Surrogate-model predictions

ML-predicted r2SCAN+rVV10 run on film of orthorhombic Cu3Al(100) on rhombohedral NaScO2(0001) (remark: this method failed a lab check: work of separation) finished: work of separation = 0.6 J/m²
ML-predicted r2SCAN+rVV10 run on film of cubic Na(100) on tetragonal V8N(110) finished: work of separation = 1.2 J/m²
ML-predicted r2SCAN+rVV10 run on Fm-3m Rh(111) on Fm-3m GeTe(100) (remark: this method failed a lab check: work of separation) finished: work of separation = 2.4 J/m²
ML-predicted r2SCAN+rVV10 run on film of trigonal NiTe2(0001) on orthorhombic Ni2Si(001) finished: work of separation = 1.6 J/m²
ML-predicted r2SCAN+rVV10 run on Re(0001)/La2O3(0001) (A-type sesquioxide structure) (remark: this method failed a lab check: a work of adhesion's change between two substrates) finished: work of separation = 1.4 J/m²
ML-predicted r2SCAN+rVV10 run on Fm-3m Pt(110) on P63/mmc AuSn(10-11) finished: work of separation = 3.3 J/m²
ML-predicted r2SCAN+rVV10 run on film of rhombohedral Ni3C(10-14) on monoclinic NbAs2(10-1) finished: work of separation = 3.1 J/m²
ML-predicted r2SCAN+rVV10 run on film of hexagonal NiSb(0001) on orthorhombic Cs2Se3(110) (remark: this method failed a lab check: work of separation) finished: work of separation = 1.2 J/m²
ML-predicted r2SCAN+rVV10 run on film of cubic VTc(110) on cubic FeCo(110) finished: work of separation = 5.1 J/m²
ML-predicted r2SCAN+rVV10 run on P63/mmc Ho(10-11) on I4/mcm Mo5Si3(100) finished: work of separation = 3.5 J/m²
ML-predicted r2SCAN+rVV10 run on film of tetragonal Ti2N(110) on cubic BaS(100) (remark: this method failed a lab check: work of separation) finished: work of separation = 1.3 J/m²
ML-predicted r2SCAN+rVV10 run on film of cubic Co2MnSi(111) on tetragonal BiOBr(001) (remark: this method failed a lab check: work of separation) finished: work of separation = 0.6 J/m²